# Output of a DFT surrogate for known or invented materials (not simulated directly)

[ML-r2SCAN+U] TlNiAsO4 (Pnma, orthorhombic), T = 300 K: median speed (heat carriers) = 1.6 km/s
[ML-r²SCAN] MnSn2Se4 (C2/m, monoclinic), T = 300 K: median speed (heat carriers) = 1.6 km/s
[ML-r²SCAN] TlAs2O6 (P-31m, trigonal), T = 300 K: median speed (heat carriers) = 2.7 km/s
[ML-r²SCAN] GaTl2As3 (Cc), at 300 K: median speed (heat carriers) = 1.7 km/s